According to an ML model of the study of a defect (r2SCAN, against HSE06's band edges), interstitial H in ZnP2 [P21/c] (remark: further charges may be stable) has a ΔH_f of the defect at E_F = E_VBM + E_g/2 in its most favorable growth limit of 1.7 eV.
At the ML-r2SCAN+rVV10 with HSE06 band edges level, the cadmium self-interstitial (Cdᵢ) in monoclinic BeCd₂S₃ [#9] (Δμ at the growth limit of lowest defect ΔH_f) (remark: further charges may be stable) shows a formation energy (E_F = E_g/2) of 2.1 eV.
According to ML-r2SCAN with HSE06 band edges, a fluorine-for-oxygen substitution (FO) in hexagonal InGaO₃ [#194] (Δμ at the growth limit of lowest defect ΔH_f) (remark: further charges may be stable) has a formation energy (E_F = E_g/2) of -1.3 eV.
At the ML-r2SCAN with HSE06 band edges level, an arsenic-for-silicon substitution (AsSi) in wurtzite-kesterite Ag₂ZnSiS₄ (Δμ at the growth limit of lowest defect ΔH_f) (remark: further charges may be stable) shows a formation energy (E_F = E_g/2) of 1.0 eV.
According to an ML model of the study of a defect (r2SCAN, against HSE06's band edges), the oxygen self-interstitial (Oᵢ) in monoclinic KGaP₄O₁₂ [#12] (remark: further charges may be stable) has a ΔH_f of the defect at E_F = E_VBM + E_g/2 in its most favorable growth limit of 2.4 eV.
At the ML-r2SCAN with HSE06 band edges level, a missing oxygen atom (VO) in orthorhombic Ca₂Ga₂Zr₂O₉ [#60] (Δμ at the growth limit of lowest defect ΔH_f) (remark: further charges may be stable) shows a formation energy (E_F = E_g/2) of 1.1 eV.
According to ML-r2SCAN with HSE06 band edges, a chlorine-for-oxygen substitution (ClO) in tetragonal Mg₂CdZnO₄ [#121] (Δμ at the growth limit of lowest defect ΔH_f) (remark: further charges may be stable) has a formation energy (E_F = E_g/2) of 0.0 eV.
At the ML-r2SCAN with HSE06 band edges level, interstitial lithium (Liᵢ) in monoclinic CdZn₂S₃ [#9] (Δμ at the growth limit of lowest defect ΔH_f) (remark: further charges may be stable) shows a formation energy (E_F = E_g/2) of 0.2 eV.
According to ML-r2SCAN with HSE06 band edges, a nitrogen-for-sulfur substitution (NS) in trigonal BaSiAg₂Te₂S₂ [#154] (Δμ at the growth limit of lowest defect ΔH_f) (remark: further charges may be stable) has a formation energy (E_F = E_g/2) of 2.6 eV.
According to ML-r2SCAN+rVV10 with HSE06 band edges, an oxygen antisite on the arsenic site (OAs) in monoclinic As₂O₂S [#12] (Δμ at the growth limit of lowest defect ΔH_f) (remark: further charges may be stable) has a formation energy (E_F = E_g/2) of 1.7 eV.
According to ML-r2SCAN with HSE06 band edges, an aluminum-for-tin substitution (AlSn) in trigonal SrSnTeO₆ [#149] (Δμ at the growth limit of lowest defect ΔH_f) (remark: further charges may be stable) has a formation energy (E_F = E_g/2) of 0.8 eV.
According to ML-r2SCAN with HSE06 band edges, interstitial hydrogen (Hᵢ) in cubic YPdSb [#216] (Δμ at the growth limit of lowest defect ΔH_f) (remark: further charges may be stable) has a formation energy (E_F = E_g/2) of 1.5 eV.